# Output of a DFT surrogate for real and hypothetical materials (not calculations)

[ML-r²SCAN] AuIn2Mg (space group R-3m, No. 166): Debye temperature = 180 K